Surrogate-model predictions

- ordered Hf0.5Zr0.5O2 in No. 7, hydrogen at an interstitial site paired with a copper atom occupying a zirconium lattice site, modeled as an ordered alloy: ML-estimated HSE06 binding energy (Cu_{Zr}³⁻ + H_{i}⁺ -> (Cu_{Zr}-H_{i})²⁻, positive if bound) 1.36 eV
- corundum (Al2O3), scandium atom occupying an aluminum lattice site paired with a lithium atom occupying an aluminum lattice site: ML-predicted HSE06 binding energy (Li_{Al}⁰ + Sc_{Al}⁰ -> (Li_{Al}-Sc_{Al})⁰, positive if bound) 0.48 eV
- beta-Si3N4, titanium atom occupying a silicon lattice site paired with a strontium atom occupying a silicon lattice site: ML-estimated HSE06 binding energy (E_F = E_v + E_g/2, positive if bound) 0.39 eV
- antiferrodistortive SrTiO3, vacant oxygen site paired with a boron atom occupying a strontium lattice site: ML-HSE06 binding energy (B_{Sr}²⁺ + Va_{O}²⁺ -> (B_{Sr}-Va_{O})⁴⁺, positive if bound) 0.3 eV
- rhombohedral LiTaO3, arsenic interstitial migration, q=+3: ML-estimated HSE06 migration barrier 1.87 eV
- bixbyite In2O3, Va_{O}-mediated C_{O} diffusion, q=0: ML-predicted r2SCAN migration barrier 1.96 eV
- Mg1 O1, tin atom occupying a magnesium lattice site paired with an aluminum atom occupying a magnesium lattice site: ML-estimated HSE06 binding energy (E_F = E_v + E_g/2, positive if bound) -0.72 eV
- rutile TiO2 in P42/mnm, K on Ti's site next to Nb on Ti's site: ML-predicted HSE06 binding energy (K_{Ti}⁺ + Nb_{Ti}⁺ -> (K_{Ti}-Nb_{Ti})²⁺, positive if bound) 0.03 eV
- monoclinic ZrO2, vacant zirconium site paired with a calcium atom occupying a zirconium lattice site: ML-estimated HSE06 binding energy (Ca_{Zr}²⁻ + Va_{Zr}⁰ -> (Ca_{Zr}-Va_{Zr})²⁻, positive if bound) 0.68 eV
- Ga1 N1, molybdenum atom occupying a gallium lattice site paired with a manganese atom occupying a gallium lattice site: ML-estimated HSE06 binding energy (Mn_{Ga}⁰ + Mo_{Ga}²⁺ -> (Mn_{Ga}-Mo_{Ga})²⁺, positive if bound) 0.73 eV
- tetragonal SnO, tungsten interstitial migration, q=+1: estimated r2SCAN migration barrier 1 eV
- low quartz (SiO2), beryllium at an interstitial site paired with a vacant silicon site: surrogate HSE06 binding energy (neutral pair from neutral constituents, positive if bound) 7.1 eV
- Ge, zinc at a substitutional site paired with gallium at a substitutional site: ML-predicted HSE06 binding energy (Ga_{Ge}⁻ + Zn_{Ge}²⁻ + h⁺ -> (Ga_{Ge}-Zn_{Ge})²⁻, positive if bound) -0.38 eV
- 2H-MoS2 in P63/mmc, Be on Mo's site next to Sb on Mo's site: ML-predicted HSE06 binding energy (Be_{Mo}³⁻ + Sb_{Mo}⁻ -> (Be_{Mo}-Sb_{Mo})⁴⁻, positive if bound) -0.95 eV
- cubic BAs in No. 216, tantalum atom occupying a boron lattice site paired with a tin atom occupying a boron lattice site: surrogate HSE06 (remark: shallow levels aren't counted) ε(3+/2+) − E_v 0.24 eV
- 4H-SiC in P63mc, Cl on C's site next to Cl on C's site: ML-HSE06 binding energy (Cl_{C}⁰ + Cl_{C}⁰ -> (Cl_{C}-Cl_{C})⁰, positive if bound) 1.17 eV
- Al1 N1, nickel at an interstitial site paired with a zinc atom occupying an aluminum lattice site: estimated HSE06 binding energy (Zn_{Al}⁻ + Ni_{i}⁰ -> (Zn_{Al}-Ni_{i})⁻, positive if bound) 0.33 eV
- CoSi2 in Fm-3m, Zn migration by the vacancy mechanism, fluorite-type, on Si's site, paired with a vacancy of Si: surrogate r2SCAN migration barrier 1.9 eV
- CaF2 in Fm-3m, vacancy of F next to interstitial Cr: estimated HSE06 binding energy (Va_{F}⁺ + Cr_{i}³⁺ -> (Va_{F}-Cr_{i})⁴⁺, positive if bound) -1.11 eV
- ferroelectric orthorhombic HfO2, magnesium atom occupying a hafnium lattice site paired with a cadmium atom occupying a hafnium lattice site: surrogate HSE06 (remark: shallow levels aren't counted) ε(0/−) − E_v 1.15 eV
- rhombohedral LaAlO3 in R-3c, Be on La's site next to Zr on La's site: ML-predicted HSE06 (remark: shallow levels aren't counted) ε(−/2−) − E_v 4.96 eV
- hexagonal La2O3 in No. 164, fluorine atom occupying an oxygen lattice site paired with a carbon atom occupying a lanthanum lattice site: estimated HSE06 (remark: shallow levels aren't counted) ε(2−/4−) − E_v 4.19 eV
- GaP in F-43m, Sr migration by the vacancy mechanism, zinc-blende, on Ga's site, paired with a vacancy of Ga, charge -4: ML-estimated HSE06 migration barrier 2.41 eV
- β-Ga2O3 in C2/m, Mo on Ga's site next to Na on Ga's site: ML-HSE06 binding energy (neutral pair from neutral constituents, positive if bound) 4.47 eV